Predictions of a model fitted to DFT for possibly hypothetical materials (not calculations).

## Sn3Ba3CdHg4PbS16 (#3)
ML-hybrid DFT (HSE06) results
predicted band gap: 1.8 eV

## Tl2SiSb2Pb2Se8 (#59)
ML-DD-RSH-CAM with spin-orbit coupling results
predicted band gap: 1.4 eV

## PdTiCa2O6 (#8)
an ML model of an optimally tuned hybrid with spin-orbit coupling results
predicted band gap: 2.3 eV

## Cu3Mn3Te4Se4 (#25)
ML-hybrid DFT (HSE06) results
predicted band gap: 0.0 eV

## BiAgO3 (#5)
ML-hybrid DFT (HSE06) results
predicted band gap: 0.3 eV

## Zr2MgCaSi4O14 (#1)
ML-DD-r2SCANH with spin-orbit coupling results
predicted band gap: 8.4 eV

## BaSiF6 (#9)
ML-G0W0 with spin-orbit coupling results
predicted band gap: 11.3 eV

## SnY2S4 (#25)
ML-hybrid DFT (HSE06) results
predicted band gap: 1.2 eV

## C11H17NO3S (P21/m)
ML-hybrid DFT (HSE06) results
predicted band gap: 5.3 eV

## Au3Rb4Br (#63)
ML-hybrid DFT (HSE06) results
predicted band gap: 0.6 eV

## HfY3K3S8 (#166)
ML-hybrid DFT (HSE06) results
predicted band gap: 3.0 eV

## CuGe2O5 (#11)
ML-hybrid DFT (HSE06) results
predicted band gap: 4.2 eV

## ThSiSeS3 (#5)
ML-HSEsol results
predicted band gap: 2.8 eV

## CuHf2AsTe4 (#82)
ML-hybrid DFT (HSE06) results
predicted band gap: 0.2 eV

## C14H17BF2N4 (#2)
ML-hybrid DFT (HSE06) results
predicted band gap: 3.5 eV

## LiLa3GeS7 (P63)
ML-DD-RSH-CAM with spin-orbit coupling results
predicted band gap: 3.3 eV